1. chalcopyrite MgGeP2(001) on top of orthorhombic Ca3SiO(100): ML-r2SCAN+rVV10 (remark: this method failed a lab check) work of separation per unit area 1.79 J m-2
2. Pnma GdGaO3(100) on Fm-3m K2Se(111): ML-r2SCAN+rVV10 (remark: this method failed a lab check) work of separation per unit area 0.49 J m-2
3. I41/amd YVO4(100) on Immm RbO(011), fit 2: ML-r2SCAN+rVV10 (remark: this method failed a lab check) work of separation per unit area 0.43 J m-2
4. rhombohedral LiRhO2(10-14) on top of hexagonal GaN(11-20): ML-r2SCAN+rVV10 (remark: this method failed a lab check) work of separation per unit area 2.51 J m-2